Surrogate-model predictions

Formula; Theory; Work of interfacial separation [J/m2]
NdSb(100)/Ag(100) junction; ML-estimated r2SCAN+rVV10; 1.3
Nd(0001)/HfN(100) junction; ML-estimated r2SCAN+rVV10; 1.9
Ni(110)/V3Si(100) junction; ML-estimated r2SCAN+rVV10; 5
Ni2Si(101)/hexagonal Co(0001) junction; ML-estimated r2SCAN+rVV10; 4.3